1. Al-terminated γ-LiAlO2-type LiAlO2 (101)/Mg (0001) interface: ML-r²SCAN+rVV10 with HSE06 band edges Schottky barrier to the conduction band 2.2 eV
2. Ca2TcAl in No. 123, (102) surface: ML-r2SCAN E_vac − EF 3.0 eV
3. MoSi2 (110)–1L phosphorene interface: ML-r²SCAN+rVV10 with HSE06 band edges (remark: this method failed a lab check) Schottky barrier to the conduction band 0.5 eV
4. Fe(VO)2(PO4)2 in No. 14: ML-r²SCAN+U predicted band gap 1.4 eV
5. palladium in tungsten at 650 K: ML-r2SCAN free energy of grain boundary segregation -1.5 eV
6. Zn3LaTa2NbO12 in No. 12: ML-HSE06 predicted band gap 4.3 eV
7. Cs4Br3Cl in Cmmm: ML-r²SCAN+rVV10 average electron effective mass 0.4 m₀
8. ScSb (100) (Fm-3m) on CuAlTe2 (001) (I-42d), coincidence cell 2: ML-r²SCAN+rVV10 with HSE06 band edges (remark: this method failed a lab check) Schottky barrier to the conduction band 1.1 eV